Estimates from a network trained on simulations:

Formula, Symmetry, Case, Method, Result
LaBiH2O4, "P21/m, monoclinic", -, ML-r2SCAN shifted to the HSE06 gap, estimated onset–gap separation (E_onset − E_gap) 0.40 eV
HfIr2In, "P4/mmm, tetragonal", -, ML-r2SCAN, universal elastic anisotropy (A_U) 0.5
CsCuGaF6, "C2/c, monoclinic", -, ML-r2SCAN shifted to the HSE06 gap, direct absorption edge (α = 1 μm⁻¹) 5.3 eV
Na6ZnGa7AgTe12, "P-1, triclinic", -, ML-r2SCAN+rVV10, estimated minimum direct band gap 1.4 eV
Ac3Ni2TiSe9, "P-3m1, trigonal", -, ML-r2SCAN+U, density of states at the Fermi level 0.19 per eV per atom
NiP5O14, "P21/c, monoclinic", T = 300 K, ML-r2SCAN+U, median τ_ph (heat carriers) 3.4 ps
LaCaMg2In2, "P-3m1, trigonal", -, ML-r2SCAN, Debye temperature (Θ_D) 286 K
cubic C(110) with a CdF2(110) overlayer, -, -, ML-r2SCAN+rVV10, interface dipole potential -0.2 eV
Hf5Te4(110) with a Nb3Ge(110) overlayer, -, -, ML-r2SCAN+rVV10, shortest interfacial contact distance 2.7 angstrom
Cs3RbTl4Ag8Cl24, "Pm, monoclinic", -, ML-r2SCAN+SOC, valence-band spin-splitting constant 0.085 eV Å
Fe2Ru3Ge, "R-3m, rhombohedral", -, ML-r2SCAN, absorptive part ε_2 of the interband dielectric function averaged from 800 to 2500 nm 61
CaBi2F12, "P-1, triclinic", -, ML-r2SCAN+rVV10 and r2SCAN, integrated IR intensity (strongest peak) 410 km/mol